{"formula": "amorphous Hf35As31Se34", "xc": "ML-r2SCAN+rVV10", "remark": "a learned potential made the glass", "per-atom formation energy [eV/atom]": -1.02}
{"formula": "amorphous Si69La13Mg12H6 oxynitride with 17% N", "xc": "ML-r2SCAN+rVV10", "remark": "a learned potential made the glass", "per-atom formation energy [eV/atom]": -2.69}
{"formula": "amorphous Mg/Ga-doped ZnO (11 cation % Mg and 10 cation % Ga)", "xc": "ML-r2SCAN+rVV10", "remark": "a learned potential made the glass", "per-atom formation energy [eV/atom]": -1.73}
{"formula": "amorphous silicon-tellurium (43 at.% Si and 57 at.% Te)", "xc": "ML-r2SCAN+rVV10", "remark": "a learned potential made the glass", "per-atom formation energy [eV/atom]": 0.05}
{"formula": "amorphous Co74B21Mo5", "xc": "ML-DFT-r2SCAN", "remark": "a learned potential made the glass", "per-atom formation energy [eV/atom]": 0.05}
{"formula": "amorphous Sc-Bi-Hf-O (cation ratio Sc:Bi:Hf = 38:36:26)", "xc": "ML-r2SCAN+rVV10", "remark": "a learned potential made the glass", "per-atom formation energy [eV/atom]": -2.90}
{"formula": "amorphous Ba39Si38Zn23 oxide", "xc": "ML-r2SCAN+rVV10", "remark": "a learned potential made the glass", "per-atom formation energy [eV/atom]": -2.86}
{"formula": "amorphous Si-Sr-P-O (cation ratio Si:Sr:P = 68:25:7)", "xc": "ML-r2SCAN+rVV10", "remark": "a learned potential made the glass", "per-atom formation energy [eV/atom]": -3.04}
{"formula": "amorphous Co65Sc26Al9 oxide", "xc": "ML-r2SCAN+rVV10", "remark": "a learned potential made the glass", "per-atom formation energy [eV/atom]": -2.43}
{"formula": "amorphous Si83Al17 oxynitride with 70% N", "xc": "ML-r2SCAN+rVV10", "remark": "a learned potential made the glass", "per-atom formation energy [eV/atom]": -1.61}
{"formula": "amorphous As24Te43Se33", "xc": "ML-r2SCAN+rVV10", "remark": "a learned potential made the glass", "per-atom formation energy [eV/atom]": 0.06}
{"formula": "amorphous Ge6Te44Se50", "xc": "ML-r2SCAN+rVV10", "remark": "a learned potential made the glass", "per-atom formation energy [eV/atom]": 0.05}
{"formula": "amorphous Zn-In-W-O (cation ratio Zn:In:W = 52:30:18)", "xc": "ML-r2SCAN+rVV10", "remark": "a learned potential made the glass", "per-atom formation energy [eV/atom]": -1.82}
{"formula": "amorphous Al-Si-Mg-O (cation ratio Al:Si:Mg = 49:38:13)", "xc": "ML-r2SCAN+rVV10", "remark": "a learned potential made the glass", "per-atom formation energy [eV/atom]": -3.07}
{"formula": "nickel-tantalum-platinum-phosphorus glass (44 at.% Ni, 30 at.% Ta, 16 at.% Pt and 10 at.% P)", "xc": "ML-DFT-r2SCAN", "remark": "a learned potential made the glass", "per-atom formation energy [eV/atom]": -0.34}
{"formula": "amorphous Zr29.3La6O58.9N5.8", "xc": "ML-r2SCAN+rVV10", "remark": "a learned potential made the glass", "per-atom formation energy [eV/atom]": -3.50}
{"formula": "amorphous hafnium-tantalum-carbon-oxygen (22 at.% Hf, 15 at.% Ta, 54 at.% C and 9 at.% O, mass density 2.986 g cm⁻³)", "xc": "ML-r2SCAN+rVV10", "remark": "a learned potential made the glass", "per-atom formation energy [eV/atom]": -0.36}
{"formula": "amorphous Si35Al33Sr32 oxide", "xc": "ML-r2SCAN+rVV10", "remark": "a learned potential made the glass", "per-atom formation energy [eV/atom]": -3.22}
{"formula": "amorphous Si68Te32 oxide", "xc": "ML-r2SCAN+rVV10", "remark": "a learned potential made the glass", "per-atom formation energy [eV/atom]": -2.35}
{"formula": "iron-silicon-boron glass (62 at.% Fe, 25 at.% Si and 13 at.% B)", "xc": "ML-DFT-r2SCAN", "remark": "a learned potential made the glass", "per-atom formation energy [eV/atom]": -0.06}
{"formula": "zirconium-titanium-nickel glass (56 at.% Zr, 28 at.% Ti and 16 at.% Ni)", "xc": "ML-DFT-r2SCAN", "remark": "a learned potential made the glass", "per-atom formation energy [eV/atom]": -0.01}
{"formula": "amorphous Nb80Si13O7 at 2.307 g/cm³", "xc": "ML-r2SCAN+rVV10", "remark": "a learned potential made the glass", "per-atom formation energy [eV/atom]": -0.23}
{"formula": "amorphous La-Zr-Ge-O (cation ratio La:Zr:Ge = 48:44:8)", "xc": "ML-r2SCAN+rVV10", "remark": "a learned potential made the glass", "per-atom formation energy [eV/atom]": -3.58}
{"formula": "amorphous Hf14Si11.2Ba8.4Al6.4O42.5N17.4", "xc": "ML-r2SCAN+rVV10", "remark": "a learned potential made the glass", "per-atom formation energy [eV/atom]": -2.77}
{"formula": "amorphous indium-arsenic-antimony-selenium (12 at.% In, 5 at.% As, 11 at.% Sb and 72 at.% Se)", "xc": "ML-r2SCAN+rVV10", "remark": "a learned potential made the glass", "per-atom formation energy [eV/atom]": -0.19}
{"formula": "amorphous Mg54Si46 oxide", "xc": "ML-r2SCAN+rVV10", "remark": "a learned potential made the glass", "per-atom formation energy [eV/atom]": -2.99}
{"formula": "niobium-cobalt-zirconium glass (47 at.% Nb, 32 at.% Co and 21 at.% Zr)", "xc": "ML-DFT-r2SCAN", "remark": "a learned potential made the glass", "per-atom formation energy [eV/atom]": 0.06}
{"formula": "amorphous Ga49Al20Zn19Si12 oxide", "xc": "ML-r2SCAN+rVV10", "remark": "a learned potential made the glass", "per-atom formation energy [eV/atom]": -2.30}
{"formula": "amorphous Ge3Si2Te5", "xc": "ML-r2SCAN+rVV10", "remark": "a learned potential made the glass", "per-atom formation energy [eV/atom]": 0.06}
{"formula": "amorphous Pt68Ca13Zr19", "xc": "ML-DFT-r2SCAN", "remark": "a learned potential made the glass", "per-atom formation energy [eV/atom]": -0.89}
{"formula": "amorphous (Ta0.66P0.34)2O5", "xc": "ML-r2SCAN+rVV10", "remark": "a learned potential made the glass", "per-atom formation energy [eV/atom]": -2.80}
{"formula": "amorphous tin-antimony-tellurium-selenium (10 at.% Sn, 15 at.% Sb, 36 at.% Te and 39 at.% Se)", "xc": "ML-r2SCAN+rVV10", "remark": "a learned potential made the glass", "per-atom formation energy [eV/atom]": -0.08}